Machine-learning estimates for known or invented materials (not calculations):

* Na₃Gd₃Ta₃SeBr₁₉ [P1]: ML-r2SCAN and r2SCAN+rVV10 electronic part of the relative permittivity (ε_el) 4.09